Values estimated by a neural network for possibly hypothetical materials (not simulated directly)

When a substitutional F impurity at the O site in Ba1 O3 Sn2 in Pnma (under the most favorable growth conditions for the defect) is calculated with ML-r²SCAN with HSE06 band edges (remark: further charges may be stable), the defect formation enthalpy with the Fermi energy at midgap is 0.64 eV.